crystal	symmetry	theory	highest phonon frequency [cm-1]
BaBe2(PO4)2	R-3	ML-r2SCAN	1227
FeAlCrO4	Imma	ML-r2SCAN+U	752
VCu2Ag2SbO8	P-1	ML-r2SCAN	885
BaCdSiTe4	I222	ML-r2SCAN+rVV10	369
La4Hf5Ti5O26	P21/m	ML-r2SCAN	865
KCuI3	Pna21	ML-r2SCAN+rVV10	189
Cd5Ga6O14	P21/c	ML-r2SCAN	748
Sr2MgAlN3	P21/c	ML-r2SCAN+rVV10	734